Estimates for ideal, clean interfaces

ML-estimated r2SCAN+rVV10 predicts that Fm-3m Co(110) on C2/m SrBi2O4(100) (remark: this method failed a lab check: work of separation) has an interfacial work of separation of 1.2 J m-2.
ML-estimated r2SCAN+rVV10 predicts that a film of gold(100) on thorium tetrachloride (001) (remark: this method failed a lab check: work of separation) has an interfacial work of separation of 0.4 J m-2.
ML-estimated r2SCAN+rVV10 gives a film of ruthenium(10-11) on iridium monosilicide (101) an interfacial work of separation of 4.8 J m-2.
ML-estimated r2SCAN+rVV10 gives a film of platinum diselenide (0001) on aluminum carbide (0001) (remark: this method failed a lab check: work of separation) an interfacial work of separation of 0.4 J m-2.
ML-estimated r2SCAN+rVV10 gives a film of titanium diboride (10-12) on TaMoN(001) an interfacial work of separation of 3.1 J m-2.
ML-estimated r2SCAN+rVV10 predicts that a film of germanium(100) on sodium iodide (100) has an interfacial work of separation of 0.3 J m-2.
ML-estimated r2SCAN+rVV10 gives a film of CoPt(100) on KSmS2(10-14) (remark: this method failed a lab check: work of separation) an interfacial work of separation of 1.7 J m-2.
ML-estimated r2SCAN+rVV10 gives a film of tetragonal yttrium disilicide (001) on AuSn(10-10) an interfacial work of separation of 1.4 J m-2.